# Surrogate-model predictions for known or invented materials

We ran ML-HSE06+SOC on In0.6875Al0.125Ga0.1875As0.1875P0.8125/InP on InP(001) (remark: this method failed a lab check) and found that its ΔE_v (In₀.₆₈₇₅Al₀.₁₂₅Ga₀.₁₈₇₅As₀.₁₈₇₅P₀.₈₁₂₅ relative to InP) is 0.1 eV. When an In₀.₃₇₅Al₀.₆₂₅As₀.₁₈₇₅Sb₀.₈₁₂₅/GaP₀.₀₆₂₅Sb₀.₉₃₇₅ heterostructure (substrate: GaSb(001)) is calculated with ML-HSE06+SOC (remark: this method failed a lab check), the ΔE_v (In₀.₃₇₅Al₀.₆₂₅As₀.₁₈₇₅Sb₀.₈₁₂₅ relative to GaP₀.₀₆₂₅Sb₀.₉₃₇₅) is -0.3 eV. We ran ML-HSE06+SOC on GaAs/GaAs0.6875P0.3125 on GaP(001) (remark: this method failed a lab check) and found that its ΔE_v (GaAs relative to GaAs₀.₆₈₇₅P₀.₃₁₂₅) is 0.2 eV. When an Al₀.₉₃₇₅Ga₀.₀₆₂₅As₀.₃₁₂₅Sb₀.₆₈₇₅/InAs₀.₁₂₅P₀.₈₇₅ heterostructure (substrate: InAs(001)) is calculated with ML-HSE06+SOC (remark: this method failed a lab check), the ΔE_v (Al₀.₉₃₇₅Ga₀.₀₆₂₅As₀.₃₁₂₅Sb₀.₆₈₇₅ relative to InAs₀.₁₂₅P₀.₈₇₅) is 0.3 eV. We ran ML-HSE06+SOC on Si0.25Ge0.75/Si0.90625Sn0.09375 on Ge0.9Sn0.1(001) (remark: this method failed a lab check) and found that its ΔE_v (Si₀.₂₅Ge₀.₇₅ relative to Si₀.₉₀₆₂₅Sn₀.₀₉₃₇₅) is 0.3 eV. When a GaSb/In₀.₄₃₇₅Al₀.₅₆₂₅As₀.₈₁₂₅Sb₀.₁₈₇₅ heterostructure (substrate: GaSb(001)) is calculated with ML-HSE06+SOC (remark: this method failed a lab check), the ΔE_v (GaSb relative to In₀.₄₃₇₅Al₀.₅₆₂₅As₀.₈₁₂₅Sb₀.₁₈₇₅) is 0.6 eV. When Al0.3125Ga0.6875As/Al0.625Ga0.375As0.25P0.75 on GaAs(001) is calculated with ML-HSE06+SOC (remark: this method failed a lab check), the ΔE_v (Al₀.₃₁₂₅Ga₀.₆₈₇₅As relative to Al₀.₆₂₅Ga₀.₃₇₅As₀.₂₅P₀.₇₅) is 0.4 eV. We ran ML-HSE06+SOC on an InAs/Al₀.₂₅Ga₀.₇₅As heterostructure (substrate: InP(001)) (remark: this method failed a lab check) and found that its ΔE_v (InAs relative to Al₀.₂₅Ga₀.₇₅As) is 0.1 eV. When an InAs₀.₉₃₇₅Sb₀.₀₆₂₅/GaP₀.₁₈₇₅Sb₀.₈₁₂₅ heterostructure (substrate: InAs(110)) is calculated with ML-HSE06+SOC (remark: this method failed a lab check), the ΔE_v (InAs₀.₉₃₇₅Sb₀.₀₆₂₅ relative to GaP₀.₁₈₇₅Sb₀.₈₁₂₅) is -0.4 eV. We ran ML-HSE06+SOC on a Si₀.₉₀₆₂₅Sn₀.₀₉₃₇₅/Si₀.₈₄₃₇₅Ge₀.₁₅₆₂₅ heterostructure (substrate: Si₀.₇₅Ge₀.₂₅(001)) (remark: this method failed a lab check) and found that its ΔE_v (Si₀.₉₀₆₂₅Sn₀.₀₉₃₇₅ relative to Si₀.₈₄₃₇₅Ge₀.₁₅₆₂₅) is 0.2 eV. When an In₀.₁₈₇₅Al₀.₁₂₅Ga₀.₆₈₇₅As/In₀.₃₇₅Ga₀.₆₂₅P heterostructure (substrate: Ge(110)) is calculated with ML-HSE06+SOC (remark: this method failed a lab check), the ΔE_v (In₀.₁₈₇₅Al₀.₁₂₅Ga₀.₆₈₇₅As relative to In₀.₃₇₅Ga₀.₆₂₅P) is 0.5 eV. When In0.1875Al0.8125N/In0.375Ga0.625N on In0.3125Al0.6875N(10−10) is calculated with ML-HSE06+SOC (remark: this method failed a lab check), the ΔE_v (In₀.₁₈₇₅Al₀.₈₁₂₅N relative to In₀.₃₇₅Ga₀.₆₂₅N) is -0.6 eV.